Estimates for ideal, clean interfaces

F-43m TbNiSb(110) on F-43m ScPtSb(110) by ML-r2SCAN+rVV10 => work of separation 2.82 J/m²
CrSi2-type NbGe2(10-10) deposited on monoclinic ZnV2O6(001) by ML-r2SCAN+rVV10 (remark: this method failed a lab check: work of separation) => work of separation 1.7 J/m²
monoclinic Ta2Te3(20-1) deposited on trigonal Zr5Te6(11-20) by ML-r2SCAN+rVV10 => work of separation 0.62 J/m²
hexagonal NbB2(10-11) deposited on AlB2-type YbSi2(11-20) by ML-r2SCAN+rVV10 => work of separation 2.08 J/m²
tetragonal NbAs(103) deposited on MgCu2-type ZrW2(110) by ML-r2SCAN+rVV10 => work of separation 3.71 J/m²
CaCu5-type YCo5(0001) deposited on cubic InP(111)A by ML-r2SCAN+rVV10 (remark: this method failed a lab check: work of separation) => work of separation 2.82 J/m²
hexagonal CuS(0001) deposited on rhombohedral NaScO2(0001) by ML-r2SCAN+rVV10 (remark: this method failed a lab check: work of separation) => work of separation 0.74 J/m²
cubic RuS2(100) deposited on cubic KNiF3(100) by ML-r2SCAN+rVV10 => work of separation 0.8 J/m²
monoclinic YTaO4(010) deposited on tetragonal BaMoO4(101) by ML-r2SCAN+rVV10 => work of separation 0.72 J/m²
C49 ZrSi2(001) deposited on orthorhombic LaGaO3(001) by ML-r2SCAN+rVV10 (remark: this method failed a lab check: work of separation) => work of separation 1.45 J/m²
C54 RuAl2(001) deposited on orthorhombic SrSi6N8(010) by ML-r2SCAN+rVV10 => work of separation 2.32 J/m²
tetragonal Cu2ZnGeSe4(001) deposited on tetragonal SrTiN2(001) by ML-r2SCAN+rVV10 => work of separation 1.11 J/m²
face-centered cubic Al(111) deposited on hexagonal Hf(10-10) by ML-r2SCAN+rVV10 => work of separation 3.22 J/m²
P63/mmc Na3Sb(0001) on Pnnm InS(010) by ML-r2SCAN+rVV10 => work of separation 0.6 J/m²
α-Ga(100) deposited on tetragonal Bi2O2Se(103) by ML-r2SCAN+rVV10 (remark: this method failed a lab check: work of separation) => work of separation 0.79 J/m²
rhombohedral PdCoO2(0001) deposited on orthorhombic LaRh(111) by ML-r2SCAN+rVV10 => work of separation 4.15 J/m²
I4/mmm SrGa4(103) on Pbam Y4C5(110) by ML-r2SCAN+rVV10 => work of separation 1.47 J/m²
hexagonal YGa2(10-11) deposited on orthorhombic Ru2Si(001) by ML-r2SCAN+rVV10 => work of separation 3.31 J/m²
CaF2-type NiSi2(110) deposited on hexagonal close-packed Os(10-11) by ML-r2SCAN+rVV10 => work of separation 4.55 J/m²
P21/m TaSe3(001) on Cc Cu2GeSe3(010) by ML-r2SCAN+rVV10 (remark: this method failed a lab check: work of separation) => work of separation 0.33 J/m²
hexagonal HfB2(0001) deposited on hexagonal TiB2(0001) by ML-r2SCAN+rVV10 => work of separation 9.5 J/m²
cubic YPt3(110) deposited on rutile-type RuO2(100) by ML-r2SCAN+rVV10 => work of separation 2.51 J/m²
tetragonal NbPd3(101) deposited on monoclinic HgCdO2(100) by ML-r2SCAN+rVV10 (remark: this method failed a lab check: work of separation) => work of separation 3.77 J/m²
orthorhombic YCuS2(100) deposited on cubic CaSe(100) by ML-r2SCAN+rVV10 => work of separation 0.34 J/m²
cubic ScPt3(100) deposited on tetragonal Nb4O5(100) by ML-r2SCAN+rVV10 => work of separation 3.95 J/m²
tetragonal Zr2Ni(101) deposited on rock-salt ThGe(100) by ML-r2SCAN+rVV10 => work of separation 2.43 J/m²
CrB-type TaB(010) deposited on body-centered cubic Li(110) by ML-r2SCAN+rVV10 => work of separation 2.45 J/m²
Pb(001) on a MgTiO3(0001) substrate by ML-r2SCAN+rVV10 (remark: this method failed a lab check: a work of adhesion's change between two substrates) => work of separation 0.5 J/m²
ε-Cu15Si4(100) deposited on cubic SiC2N4(100) by ML-r2SCAN+rVV10 (remark: this method failed a lab check: work of separation) => work of separation 0.92 J/m²
Fd-3m LiGa(110) on Pnma GeS(100) by ML-r2SCAN+rVV10 (remark: this method failed a lab check: work of separation) => work of separation 0.55 J/m²
hexagonal MoN(11-20) deposited on cubic Yb(111) by ML-r2SCAN+rVV10 => work of separation 2.71 J/m²
tetragonal TaO2(110) deposited on orthorhombic Pd3S(001) by ML-r2SCAN+rVV10 => work of separation 1.54 J/m²